Surrogate-model predictions

When the nearest-neighbour configuration of interstitial Ni and F occupying one As site in zinc-blende GaAs is calculated with estimated HSE06 (remark: shallow levels aren't counted), the transition level for 0/-2 relative to the VBM is 1.23 eV. When the complex formed by a tin substitutional and vanadium in an interstitial position in germanium-I is calculated with estimated HSE06 hybrid DFT (remark: shallow levels aren't counted), the transition level above valence band (+1/0) is 0.7 eV. When S substituting for O immediately neighbouring one Be atom in place of a host Al atom in α-Al2O3 is calculated with estimated HSE06 (remark: shallow levels aren't counted), the energy of the +1/0 transition above the valence band top is 2.25 eV. We ran ML-estimated HSE06 on substitutional Fe on the Zn sublattice paired with a vacant Zn site in ZnTe (F-43m) (remark: shallow levels aren't counted) and found that its energy of the 0/-1 transition above the valence band top is 0.3 eV. We ran ML-estimated HSE06 on the V_O-Ni_i pair in monoclinic HfO2 (remark: shallow levels aren't counted) and found that its 0/-1 thermodynamic level (from VBM) is 4.98 eV. When the B_Si substitutional defect adjacent to Li substituting for C in 3C-SiC is calculated with ML-predicted HSE06 (remark: shallow levels aren't counted), the -1/-2 ionization level above the VBM is 2.19 eV. When carbon substituting for lanthanum paired with a carbon atom occupying an oxygen site in hexagonal La2O3 is calculated with estimated HSE06 (remark: shallow levels aren't counted), the thermodynamic -1/-3 level above the valence band is 4.21 eV. When a single In atom replacing Zn as a nearest neighbour of As occupying one Zn site in zinc-blende ZnSe is calculated with ML-predicted HSE06 (remark: shallow levels aren't counted), the E(+1/0) − E_VBM is 1.36 eV. We ran ML-estimated HSE06 on a complex of interstitial N and the As-on-O substitution at nearest-neighbour separation in InGaZnO4 (P2/m) (an ordered alloy) (remark: shallow levels aren't counted) and found that its ε(+4/+2) above the valence band maximum is 1.35 eV. We ran ML-predicted HSE06 on F on P's site next to N on P's site in zinc-blende InP (F-43m) (remark: shallow levels aren't counted) and found that its +1/0 thermodynamic level (from VBM) is 0.94 eV. When C at a site normally held by N in the first coordination shell of an extra Cu atom between lattice sites in sinoite (Si2N2O) is calculated with ML-HSE06 (remark: shallow levels aren't counted), the transition level above valence band (+1/0) is 1.83 eV. When one K atom in place of a host Ge atom paired with the Cl_i defect at nearest-neighbour distance in quartz-type GeO2 is calculated with surrogate HSE06 (remark: shallow levels aren't counted), the transition level above valence band (-2/-4) is 5.41 eV. When a complex of a missing gallium atom and a vanadium interstitial defect in GaSb is calculated with ML-estimated hybrid DFT (HSE06) (remark: shallow levels aren't counted), the transition level above valence band (-1/-2) is 0.25 eV. When a single Ag atom replacing Zr with the N_O substitutional defect as its nearest neighbour in monoclinic ZrO2 (P21/c) is calculated with ML-HSE06 (remark: shallow levels aren't counted), the ε(+1/0) above the valence band maximum is 2.14 eV. When the C-on-Al substitution in the first coordination shell of the Nb_Al substitutional defect in wurtzite AlN is calculated with estimated HSE06 (remark: shallow levels aren't counted), the transition level above valence band (0/-1) is 4.02 eV. When Sb at a site normally held by Al and Hf on the Al sublattice side by side in rhombohedral LaAlO3 (R-3c) is calculated with ML-HSE06 (remark: shallow levels aren't counted), the energy of the +1/0 transition above the valence band top is 5.31 eV. When Ga on O's site next to Zr on Si's site in α-quartz SiO2 (P3221) is calculated with ML-HSE06 (remark: shallow levels aren't counted), the transition level above valence band (0/-1) is 4.63 eV. We ran estimated HSE06 on the first-neighbour pair formed by the Cu_i defect and substitutional P on the Si site in SiGe, ordered as zinc blende (the real alloy is random) (remark: shallow levels aren't counted) and found that its transition level above valence band (+2/0) is 0.56 eV. When the Ga_Ti-Sr_Ti complex in anatase TiO2 is calculated with ML-estimated HSE06 (remark: shallow levels aren't counted), the -1/-3 thermodynamic level (from VBM) is 1.67 eV. We ran ML-predicted HSE06 on the O_Si-Ni_i complex in diamond cubic Si (Fd-3m) (remark: shallow levels aren't counted) and found that its 0/-1 ionization level above the VBM is 0.98 eV. We ran ML-predicted HSE06 on a Na atom occupying a Sn site next to a H atom at an interstitial site in rutile SnO2 (remark: shallow levels aren't counted) and found that its -1/-2 ionization level above the VBM is 1.3 eV. We ran ML-predicted HSE06 on cadmium replacing a beryllium atom next to substitutional magnesium on the beryllium sublattice in wurtzite BeO (P63mc) (remark: shallow levels aren't counted) and found that its -2/-4 thermodynamic level (from VBM) is 9.41 eV. We ran ML-predicted HSE06 on Hf substituting for Sr with the H_i defect as its nearest neighbour in tetragonal SrTiO3 (I4/mcm) (remark: shallow levels aren't counted) and found that its location of ε(+3/+1) above the valence band edge is 3.26 eV. We ran surrogate HSE06 on a C_i interstitial next to a Ni_i interstitial in wurtzite ZnO (remark: shallow levels aren't counted) and found that its thermodynamic +1/0 level above the valence band is 2.21 eV.